Formula, Symmetry, Method, Shear modulus [GPa]
Y₄GeAl₁₂, "Im-3m, #229", ML-DFT (r2SCAN), 42.6
Sr₅ZrGaPt₂Au, "R-3m, #166", ML-DFT (r2SCAN), 18.3
Co4SiGeO8, C2/m, ML-r2SCAN+U, 80
Hf16Mg21Fe3Cu8, R-3m, ML-DFT (r2SCAN), 41.6
NaAl₄Ag₃Se₂S₆, "P-1, #2", ML-r2SCAN+rVV10, 14.2
CaLaAsSe, "P-3m1, #164", ML-r2SCAN+rVV10, 35.8
ZnInMoO₄, "Imma, #74", ML-r2SCAN+U, 57
K₃NaSe₄, "Immm, #71", ML-r2SCAN+rVV10, 10.7